## rhombohedral MgZnTeSe (No. 160), point defect Pm_Zn, in the growth that favours it most
ML-r2SCAN+rVV10 with HSE06 band edges results
remark: further charges may be stable
formation energy for E_F in the middle of the band gap: 1.6 eV